Learned estimates of DFT results for real and hypothetical materials:

When Na2Se5 (space group C2/m) is calculated with ML-hybrid DFT (HSE06), the predicted band-gap energy is 1.02 eV.
When amorphous Co$_{20}$Fe$_{59}$P$_{21}$ is calculated with ML-DFT (r2SCAN) (remark: a learned potential made the glass; the modulus is about 15% above a fully relaxed glass's), the modulus of elasticity in tension is 153 GPa.
We ran ML-r²SCAN+rVV10 with HSE06 band edges on Re (0001)/fluorite-type SrF$_2$ (111) and found that its n-type Schottky barrier height is 3.38 eV.
When ZnMgO(TeO$_4$) (space group P4$_1$, #76) is calculated with ML-DFT (r2SCAN), the static k value is 8.9.
When NaSrPaO$_4$ (space group Imma, #74) is calculated with ML-r²SCAN+U, the hole effective mass m$_h$* is 2.89 mₑ.
When CaInGaAsP$_3$ (space group P-1, #2) (T/K = 300) is calculated with ML-DFT (r2SCAN), the monoisotopic lattice thermal conductivity is 3.7 W/mK.
When amorphous Ga$_{12}$S$_{27}$Si$_{33}$Te$_{28}$ is calculated with ML-r²SCAN+D3 (remark: a learned potential made the glass), the predicted band gap excluding tail states is 1.72 eV.
When a dilute Ge solute in Ca (space group Im-3m) is calculated with ML-DFT (r2SCAN), the ΔH$_{sol}$ (elemental solute reference) is -0.88 eV.